Surrogate-model predictions

{"formula": "monoclinic zirconium(IV) oxide", "sg": "P2_1/c", "case": "Si_O–Zn_Zr center", "xc": "ML-estimated hybrid DFT (HSE06)", "remark": "shallow levels aren't counted", "charge-state transition level (4+/2+) referenced to the VBM [eV]": 2.47}
{"formula": "rutile titanium(IV) oxide", "sg": "P4_2/mnm", "case": "Cu_Ti–Ti_O center", "xc": "ML-predicted hybrid DFT (HSE06)", "remark": "shallow levels aren't counted", "charge-state transition level (4+/3+) referenced to the VBM [eV]": 1.32}
{"formula": "rhombohedral lanthanum aluminium oxide", "sg": "R-3c", "case": "V_Al–O_i center", "xc": "ML-predicted hybrid DFT (HSE06)", "remark": "shallow levels aren't counted", "charge-state transition level (3+/2+) referenced to the VBM [eV]": 0.37}
{"formula": "2H-tungsten(IV) selenide", "case": "Cd_W–V_Se center", "xc": "ML-predicted hybrid DFT (HSE06)", "remark": "shallow levels aren't counted", "charge-state transition level (0/-) referenced to the VBM [eV]": 0.6}
{"formula": "α-quartz SiO2", "sg": "P3221", "case": "Be on Si's site next to a vacancy of Si", "xc": "estimated hybrid DFT (HSE06)", "remark": "shallow levels aren't counted", "charge-state transition level (0/-) referenced to the VBM [eV]": 2.58}
{"formula": "rutile tin(IV) oxide", "sg": "P4_2/mnm", "case": "P_O–V_Sn center", "xc": "surrogate hybrid DFT (HSE06)", "remark": "shallow levels aren't counted", "charge-state transition level (3+/+) referenced to the VBM [eV]": 1.75}
{"formula": "4H-SiC", "sg": "P63mc", "case": "Cl on C's site next to In on Si's site", "xc": "ML-estimated hybrid DFT (HSE06)", "remark": "shallow levels aren't counted", "charge-state transition level (+/0) referenced to the VBM [eV]": 2.52}
{"formula": "zinc-blende ZnS", "sg": "F-43m", "case": "Ge_Zn–K_i center", "xc": "ML-predicted hybrid DFT (HSE06)", "remark": "shallow levels aren't counted", "charge-state transition level (3+/+) referenced to the VBM [eV]": 1.19}